compound  space group  case  method  E_vac − E_CBM [eV]
C12H16N2  P21/c  (10-1) surface, from the bulk band edges  ML-r2SCAN meta-GGA  1.9